Approximate values from a learned model for materials that may not exist (not first-principles results):

Compound & Theory & Remark & Effective work function [eV] \\
\hline
InZr on amorphous Al2O3 with 4.5 O/nm² between them & ML-DFT (r2SCAN) & a learned potential made the glass; this method failed a lab check & 4.1 \\
V$_3$Re gate on a-ZrO$_2$ & ML-DFT (r2SCAN) & a learned potential made the glass; this method failed a lab check & 4.0 \\
W$_3$Re gate on a-HfO$_2$ & ML-DFT (r2SCAN) & a learned potential made the glass; this method failed a lab check & 3.9 \\
crystalline Cu gate on a-ZrO$_2$, with 2 O/nm² at the interface & ML-DFT (r2SCAN) & a learned potential made the glass; this method failed a lab check & 4.8 \\
Cr$_3$La gate on a-Al$_2$O$_3$ & ML-DFT (r2SCAN) & a learned potential made the glass; this method failed a lab check & 3.4 \\
crystalline W$_3$TaN$_4$ gate on a-HfO$_2$ & ML-DFT (r2SCAN) & a learned potential made the glass; this method failed a lab check & 4.7 \\
Fe$_3$Mo gate on a-HfO$_2$ & ML-DFT (r2SCAN) & a learned potential made the glass; this method failed a lab check & 4.1 \\
crystalline W$_3$VC$_4$ gate on a-ZrO$_2$, with 4.5 O/nm² at the interface & ML-DFT (r2SCAN) & a learned potential made the glass; this method failed a lab check & 4.2 \\
CaW gate on a-Al$_2$O$_3$ & ML-DFT (r2SCAN) & a learned potential made the glass; this method failed a lab check & 3.3 \\
OsRe gate on a-HfO$_2$, with 2 O/nm² at the interface & ML-DFT (r2SCAN) & a learned potential made the glass; this method failed a lab check & 4.5 \\
crystalline Ta gate on a-HfSiO$_4$ & ML-DFT (r2SCAN) & a learned potential made the glass; this method failed a lab check & 4.1 \\
PbCo gate on a-SiO$_2$ & ML-DFT (r2SCAN) & a learned potential made the glass; this method failed a lab check & 4.0 \\
AlLa gate on a-ZrO$_2$ & ML-DFT (r2SCAN) & a learned potential made the glass; this method failed a lab check & 3.6 \\
largely disordered BaCd gate on a-HfO$_2$ & ML-DFT (r2SCAN) & a learned potential made the glass; this method failed a lab check & 3.3 \\
crystalline MoTiN$_2$ gate on a-SiO$_2$ & ML-DFT (r2SCAN) & a learned potential made the glass; this method failed a lab check & 3.6 \\
ZrOs on amorphous HfO2 & ML-DFT (r2SCAN) & a learned potential made the glass; this method failed a lab check & 3.6 \\